crystal; space group; case; theory; remark; result
CdCu2S2Se2Sn; C2, No. 5; H at an interstitial site (H_i); an ML model of the study of a defect (r2SCAN, against HSE06's band edges); further charges may be stable; defect's formation energy in mid-gap, under the growth that favours it 1.29 eV
BeBiCa2Sb; Cmc21, No. 36; native Be interstitial (Be_i), in the growth limit that most favours this defect; ML-r2SCAN+rVV10 with HSE06 band edges; further charges may be stable; formation energy with Fermi level in mid gap 2.03 eV
barium bromate; Pa-3, No. 205; Ag at an interstitial site (Ag_i), in the growth limit that most favours this defect; ML-r2SCAN with HSE06 band edges; further charges may be stable; formation energy with Fermi level in mid gap 1.71 eV
BaClO2Sb; Cmcm, No. 63; N on the O site (N_O), in the growth limit that most favours this defect; ML-r2SCAN with HSE06 band edges; further charges may be stable; formation energy with Fermi level in mid gap 2.35 eV
AgCd2GaSe4; I-42m, No. 121; antisite Ga on the Cd sublattice (Ga_Cd); an ML model of the study of a defect (r2SCAN, against HSE06's band edges); further charges may be stable; defect's formation energy in mid-gap, under the growth that favours it 0.05 eV
double perovskite Ba2MoO6Zn; -; K on the Ba site (K_Ba), in the growth limit that most favours this defect; ML-r2SCAN with HSE06 band edges; further charges may be stable; formation energy with Fermi level in mid gap 0.83 eV
GaIn8P8Sb2Y; F-43m, No. 216; P vacancy defect (v_P), in the growth limit that most favours this defect; ML-r2SCAN+rVV10 with HSE06 band edges; further charges may be stable; formation energy with Fermi level in mid gap 1.58 eV
iridium trifluoride; R-3c, No. 167; native F interstitial (F_i), in the growth limit that most favours this defect; ML-r2SCAN with HSE06 band edges; further charges may be stable; formation energy with Fermi level in mid gap 1.84 eV
CdAlAsSe; R3m; Te on As's site, in the growth that favours it most; ML-r2SCAN+rVV10 with HSE06 band edges; further charges may be stable; formation energy with Fermi level in mid gap 0.29 eV
Cd3MnS4; P-43m, No. 215; O on the S site (O_S), in the growth limit that most favours this defect; ML-r2SCAN+rVV10 with HSE06 band edges; further charges may be stable; formation energy with Fermi level in mid gap 0.76 eV
tetragonal chalcocite (copper(I) sulfide); -; O on the S site (O_S), in the growth limit that most favours this defect; ML-r2SCAN with HSE06 band edges; further charges may be stable; formation energy with Fermi level in mid gap 1.11 eV
Sr3As2Si3O12; Ia-3d; Sr vacancy, in the growth that favours it most; ML-r2SCAN with HSE06 band edges; further charges may be stable; formation energy with Fermi level in mid gap -0.46 eV